Machine-learning estimates, not calculations

Fm-3m Ni(110) on I-43d Th3P4(110) was studied in ML-estimated r2SCAN+rVV10 (remark: this method failed a lab check: work of separation), where its interface separation energy equals 3.38 J/m^2.
the NbSe₂(0001)/BaO(100) interface was studied in ML-estimated r2SCAN+rVV10 (remark: this method failed a lab check: work of separation), where its interface separation energy equals 0.58 J/m^2.
the DyH₂(110)/ZrNi₃(0001) interface was studied in ML-estimated r2SCAN+rVV10, where its interface separation energy equals 2.45 J/m^2.
Within ML-estimated r2SCAN+rVV10, the TaP(103)/AuZn(110) interface is found to have an interface separation energy of 1.76 J/m^2.
Within ML-estimated r2SCAN+rVV10, the V₂C(110)/SnS(100) interface (remark: this method failed a lab check: work of separation) is found to have an interface separation energy of 2.81 J/m^2.
Within ML-estimated r2SCAN+rVV10, the TaSi₂(101̄1)/HfRu(110) interface is found to have an interface separation energy of 4.21 J/m^2.
Nb(110) on WSi2(001) (molybdenum disilicide structure) was studied in ML-estimated r2SCAN+rVV10 (remark: this method has passed no lab check, and failed one on pairs that react), where its work of interfacial separation per unit area equals 4.42 J/m^2.
Within ML-estimated r2SCAN+rVV10, a W(110)/calcite-type MgCO₃(101̄4) stack (remark: this method failed a lab check: a work of adhesion's change between two substrates) is found to have a work of interfacial separation per unit area of 0.79 J/m^2.
Within ML-estimated r2SCAN+rVV10, I4mm BaSrTi2O6(110) [perovskite (100)] on F-43m GaP(110) is found to have an interface separation energy of 0.63 J/m^2.
Within ML-estimated r2SCAN+rVV10, the Zr₅Te₄(110)/Hf₅Te₄(110) interface is found to have an interface separation energy of 1.45 J/m^2.
Within ML-estimated r2SCAN+rVV10, a Li(110)/β-NaFeO2-type LiGaO₂(100) stack (remark: this method failed a lab check: a work of adhesion's change between two substrates) is found to have a work of interfacial separation per unit area of 2.15 J/m^2.
Within ML-estimated r2SCAN+rVV10, a Pd(111)/O-terminated delafossite-type PdCoO₂(0001) stack (remark: this method has passed no lab check, and failed one on pairs that react) is found to have a work of interfacial separation per unit area of 2.92 J/m^2.
Within ML-estimated r2SCAN+rVV10, the Na₂Se(111)/cubic CdS(100) interface is found to have an interface separation energy of 0.75 J/m^2.
Within ML-estimated r2SCAN+rVV10, the TmAu(100)/RuO₂(100) interface is found to have an interface separation energy of 4.65 J/m^2.
Fm-3m SrTe(100) on P42/mmc PtS(110) was studied in ML-estimated r2SCAN+rVV10, where its interface separation energy equals 1.12 J/m^2.
the Fe₃O₄(100)/tetragonal HfO₂(001) interface was studied in ML-estimated r2SCAN+rVV10 (remark: this method failed a lab check: work of separation), where its interface separation energy equals 1.21 J/m^2.
the PdGe(101)/Mo₃Si(100) interface was studied in ML-estimated r2SCAN+rVV10, where its interface separation energy equals 3.51 J/m^2.
Fd-3m YNi2(100) on Fm-3m NbN(100) was studied in ML-estimated r2SCAN+rVV10, where its interface separation energy equals 2.46 J/m^2.
Within ML-estimated r2SCAN+rVV10, the Ni₂Si(100)/TiIr₃(110) interface is found to have an interface separation energy of 5.15 J/m^2.
the Fe(110)/SrRuO₃(010) interface was studied in ML-estimated r2SCAN+rVV10, where its interface separation energy equals 3.54 J/m^2.
the orthorhombic SrZrO₃(001)/Sr₂Ta₂O₇(010) interface was studied in ML-estimated r2SCAN+rVV10, where its interface separation energy equals 1.09 J/m^2.
the ScSb(100)/AuSn(101̄1) interface was studied in ML-estimated r2SCAN+rVV10, where its interface separation energy equals 1.19 J/m^2.
P63mc GaN(10-10) on P63/mmc K3Bi(0001) was studied in ML-estimated r2SCAN+rVV10, where its interface separation energy equals 1.17 J/m^2.
the LiPd(101̄0)/Mo₂B(211) interface was studied in ML-estimated r2SCAN+rVV10, where its interface separation energy equals 3.69 J/m^2.